compound	symmetry	theory	B/G
Ge5NiY	No. 123	ML-r2SCAN meta-GGA	3.05
Ba4O16RuSn11	No. 1	ML-r2SCAN meta-GGA	2.00
AlN2Zr4	No. 194	ML-r2SCAN meta-GGA	1.60
VNi9Sn2	P4/mmm	ML-r2SCAN meta-GGA	2.18
Ag5Mg6Sn	No. 65	ML-r2SCAN meta-GGA	2.63
Ca2O7V2	No. 12	ML-r2SCAN meta-GGA	2.64
MnScSi2	No. 55	ML-r2SCAN meta-GGA	1.179
Bi2InPt8	No. 71	ML-r2SCAN meta-GGA	4.20
MnNi8Ta2V	No. 123	ML-r2SCAN meta-GGA	2.33
FeI6Zn2	No. 2	ML-r²SCAN+U	1.79
CaY2ZnZr	No. 123	ML-r2SCAN meta-GGA	1.70
Y4Co2Mg3	P2/m	ML-r2SCAN meta-GGA	1.92